Formula, Space group, Case, Functional, Remark, Result
interface between amorphous Hf0.6Pr0.4O1.31N0.33 and 4H-SiC, -, -, ML-r2SCAN with hybrid band edges, a learned potential made the glass; this method failed a lab check; 4f levels left out, electron barrier 0.24 eV
Pt(111)/SnO(001), -, -, ML-r2SCAN+rVV10, this method failed a lab check, work of separation 2.31 J/m²
BiAg3Tl8Se12, C2/m, -, ML-r2SCAN+rVV10, -, formation energy -0.31 eV/atom
Cu5S4O12Cl2, P2_1/c, -, ML-r2SCAN+U, -, shear modulus 19.6 GPa
PdBi2/1L WSSe (S side down), -, -, ML-r2SCAN+rVV10 with HSE06 band edges, this method failed a lab check, electron barrier 0.26 eV
amorphous Ni71Co19P10, -, -, ML-r2SCAN, a learned potential made the glass, density 8.59 g/cm³
Zn/La-doped Ga2O3 glass (6 cation % Zn and 5 cation % La), -, -, ML-r2SCAN+rVV10, a learned potential made the glass, density 5.32 g/cm³
Ni8CoSi2, Immm, -, ML-r2SCAN, -, estimated band gap 0.00 eV
Ca2Sc3Ni3Ag2P5, Pnma, -, ML-HSE06, -, estimated band gap 0.00 eV
MgZn6Si4Ag8Ge3Te22, Cc, (22-1) surface plane, ML-r2SCAN+rVV10, -, surface energy 0.42 J/m2
GeSe, Pnma, "Se vacancy migration, ion charge: -2, path: the easiest", ML-r2SCAN+rVV10 on a learned potential's paths, -, migration barrier 0.72 eV
HgCsCl3, Pnma, -, ML-r2SCAN, -, hole mass 1.81 m_e
beta-AlF3, -, Cu interstitial defect (Cu_i), ML-r2SCAN with HSE06 band edges, further charges may be stable, transition level above valence band (0/-1) 8.44 eV
ZnYLaSi2, R-3, -, ML-r2SCAN, -, estimated band gap 0.00 eV
Ca2BaSe3, P-3m1, "(10-12) surface plane, from the bulk band edges", ML-r2SCAN, -, ionization potential 4.64 eV
Si25.1Al8.8Ti4.2O42.1N19.8 glass, -, -, ML-HSE06, a learned potential made the glass, estimated gap with tail states 3.23 eV
Mg11Ba, I4_1/amd, -, ML-r2SCAN, -, estimated band gap 0.00 eV
scheelite-type ZrGeO4(001) on a tetragonal AlInAs2(112) [zincblende (110)] substrate, -, -, ML-r2SCAN+rVV10, this method failed a lab check, work of separation 0.72 J/m²
YBS3O12, C2/c, at 300 K, ML-r2SCAN, -, isotopically pure lattice thermal conductivity 1.54 W/(m K)
"double perovskite Ca3WO6(001)/tetragonal HfO2(101), lattice match 2", -, -, ML-r2SCAN+rVV10 with HSE06 band edges, -, valence offset (film less substrate) 0.06 eV
V2Mg2BaO8, R-3, "(10-11) surface plane, from the bulk band edges", ML-HSE06, -, ionization potential 7.44 eV
Sn2Rb, Fd-3m, (110) surface plane, ML-r2SCAN, -, surface energy 0.31 J/m2
"β-(AlxIn1−x)2O3 (x = 0.75)/β-(AlxGa1−x)2O3 (x = 0.75), pseudomorphic on β-In0.25Ga1.75O3(010)", -, -, an ML model of a dielectric-dependent hybrid+SOC, this method failed a lab check, electron barrier from the first layer into the second 0.55 eV
PtRuMg2, P4/mmm, -, ML-r2SCAN, -, estimated band gap 0.00 eV
MAX-phase Ti2AlN(0001) on an orthorhombic ScGe2(010) substrate, -, -, ML-r2SCAN+rVV10, this method failed a lab check, work of separation 5.08 J/m²
Sn3TiO8, Immm, -, ML-r2SCAN, -, electron effective mass 1.69 m_e
CaF2, Fm-3m, Eu-for-Ca substitution (Eu_Ca), ML-r2SCAN with HSE06 band edges, further charges may be stable, transition level above valence band (+1/0) 5.38 eV
LaMgTa4Si3, Cmmm, -, ML-r2SCAN, -, resistivity at 300 K 41.0 μΩ cm
CuY5S4, C2/m, -, ML-HSE06, -, estimated band gap 0.00 eV
Ga3YO6, R-3, "Ga and Y on each other's sites, charge: 0", ML-r2SCAN, -, energy to exchange two nearby atoms 0.57 eV
Mo2BiTlO8, C2/m, -, ML-r2SCAN, -, formation energy -1.84 eV/atom
TiSb contact on GaN(10-10), -, -, ML-r2SCAN with HSE06 band edges, this method failed a lab check, electron barrier 0.39 eV